Estimates, from a fitted model

ML-estimated polycrystalline bulk modulus [gigapascals]:
Ni₄Sb₇.₆₈Si₄.₃₂, 100
NdPtSb, 110
cubic La₂Ir₂O₇ [#227], 180
NaMnMg₂F₇, 79
In₀.₅₃₉Nb₂.₉₈Ta₀.₀₂Te₄, 74
Cd₀.₁Ni₀.₉O, 180
ZrBr₄, 11
TmAs₀.₈N₀.₂, 100
Rb₃N, 10
GdTi₂, 70
SmZn₁₃, 80
KLuO₂, 90
NaZrF₅, 36
Sr2CdHgO4, 80
Ga2Te, 38
Ba₃Ru₂O₇, 130
In₆S, 38
tetragonal PrGaPd [#109], 90
Co0.6Fe0.4Sn [P6/mmm], 120
hexagonal Mo₀.₆W₀.₄S₂ [#194], 54
CGe₆LiLu₂N₉, 130
HfC₀.₂₈₂N₀.₆₅₈, 270
LaRh0.67Mn0.33O3, 150
ClBr, 7.5
TiNi₂.₂₉Ag₂.₇₁, 140
Fe2STe, 45
Tl₃SbF₆, 21
Ni₀.₉₅V₀.₀₅, 200
BHg₆BrO₇, 72
Ca₂YTaO₆, 150
Ga₂S₂.₉₄Se₀.₀₆, 47
Tb5O8, 150